Calculated results with some random noise added

| crystal | symmetry | system | method | remark | result |
|---|---|---|---|---|---|
| baddeleyite (ZrO2) | - | F(i)-Hf(Zr) pair | approximate HSE06 | Hf_Zr–F_i can rearrange into a lower defect; the host may rearrange around F_i(0); F_i can rearrange into a lower defect | binding energy (positive if they attract) (Hf_Zr(0) + F_i(0) → Hf_Zr–F_i(0)) -0.32 eV |
| tungstenite (WS2) | #194 | H(i)-H(i) pair | approximate HSE06 | - | binding energy (positive if they attract) (Fermi level at mid-gap) 2.22 eV |
| baddeleyite-type HfO2 | - | Si(Hf)-Nb(Hf) pair | approximate HSE06 | - | binding energy (positive if they attract) (Nb_Hf(0) + Si_Hf(0) → Nb_Hf–Si_Hf(0)) 0.27 eV |
| indium gallium zinc oxide InGaZnO4 | #10 | Sn(Ga)-Li(Zn) pair, ordered mixed crystal | approximate HSE06 | - | binding energy (positive if they attract) (Li_Zn(+1) + Sn_Ga(+1) → Li_Zn–Sn_Ga(+2)) 0.2 eV |